Surrogate-model predictions for materials that may not exist (not first-principles results)

crystal & space group & theory & ideal PCE at 0.5 μm absorber thickness (direct transitions only) [%] \\
\hline
orthorhombic SBr4 (sulfur tetrabromide) & Ama2, #40 & ML-r2SCAN+rVV10 shifted to the HSE06 gap & 7.1 \\